Rough figures, taken from calculations and perturbed at random.

The 2D migration barrier in the (0 0 1) plane for La migration by the interstitial mechanism in MoS2 (P63/mmc, bulk 2H, charge +3) (remark: r2SCAN's barrier changed by -0.38 eV from the smaller supercell to the larger, so it may not be converged in the cell's size), according to approximate r2SCAN meta-GGA, is 1.37 eV.
If approximate r2SCAN meta-GGA is used for migration of the Pt_Ti–V_Ti pair in Ti (No. 194, hcp), the resulting vacancy formation energy E_f is about 2.0 eV.
The approximate HSE06 hybrid DFT functional places the complex binding energy (> 0 is attractive) for Fermi energy at mid-gap for a carbon substitutional adjacent to a platinum substitutional (C_Si–Pt_Si) in Si-I at about 0.85 eV.
The approximate HSE06 hybrid DFT metastable transition level ε(0/1-) measured down from the CBM for S on O's site next to interstitial H in monoclinic HfO2 (P21/c) (remark: a level of S_O–H_i may be missing) is 2.45 eV.
In the case of Os dissolved in Cu at 550 K, the lowest site segregation energy ΔE_seg from approximate r2SCAN meta-GGA is -0.1 eV.
The entry for monolayer BiOI on Au(111) records the approximate r²SCAN+rVV10 rigid work of separation as 0.4 J/m2.
Approximate r²SCAN+rVV10 | monolayer MoSSe (S side down) on TiSe2 | rigid work of separation | about 0.16 J/m2
The approximate r2SCAN meta-GGA number for the lowest energy found relative to the nearest-neighbour configuration for defects 4.08 Å apart in charge state 0 of a magnesium dopant on a titanium site adjacent to an oxygen monovacancy (Mg_Ti–V_O) in rutile TiO2 (remark: sensitive to the host's soft mode) is 0.65 eV.
For Mo in Pt at 700 K, the lowest site segregation energy ΔE_seg expected from approximate r2SCAN meta-GGA is about -0.1 eV.
Approximate r2SCAN meta-GGA | a nitrogen dopant on an oxygen site adjacent to an aluminum monovacancy (N_O–V_Al) in rhombohedral perovskite LaAlO3 | lowest energy found relative to the nearest-neighbour configuration for defects 4.34 Å apart in charge state -4 | -0.72 eV
Note that the approximate r2SCAN meta-GGA impurity transfer energy from bulk GaN to bulk In0.25Ga0.75N for B in place of Ga or In at the interface of In0.25Ga0.75N on GaN(0001) (2.85×10¹⁴ per cm²) is -0.65 eV.
At the approximate r2SCAN meta-GGA level, the upper-bound migration barrier for 3D percolation for migration of the Cl_O–V_O pair in Ga2O3 (No. 12, β-phase, charge state +1) is 4.51 eV.
The approximate r2SCAN meta-GGA functional places the vacancy–solute binding energy (positive values indicate attraction) for migration of the Ta_Mo–V_Mo pair in Mo (No. 229, bcc) at -0.07 eV.
For the interface of Si0.5Ge0.5 on Si(111) (remark: the alloy is an ordered stand-in), the approximate HSE06 hybrid DFT CBM of Si0.5Ge0.5 relative to Si is 0.06 eV.
Evaluating the complex binding energy (> 0 is attractive) for neutral pair from neutral constituents for a germanium dopant on a gallium site adjacent to a scandium dopant on a gallium site (Ge_Ga–Sc_Ga) in wurtzite GaN (No. 186) with approximate HSE06 hybrid DFT gives 0.1 eV.
Using approximate HSE06 hybrid DFT, we find that the VBM of In0.5Ga0.5P relative to GaAs for the interface between In0.5Ga0.5P and the GaAs(001) substrate is -0.25 eV.
Our approximate r²SCAN with HSE06 band edges estimate of the barrier height ΦBp for crystalline Zr3NbN4/HfSiO4, interfacial oxygen 7 nm⁻² (remark: a learned potential made the glass; doubtful) is about 3.13 eV.
